Estimated by a model fitted to DFT

ML-HSE06 run on ferroelectric orthorhombic hafnium oxide, H_{i}-P_{O} pair finished: binding energy (positive if they attract) (between neutral defects) = 3.94 eV